Output of a DFT surrogate

* cubic La2Hf2O7 (110) covered by tetragonal K2PtCl4 (100): ML-r2SCAN+rVV10 (remark: this method failed a lab check) work of separation 0.41 J m-2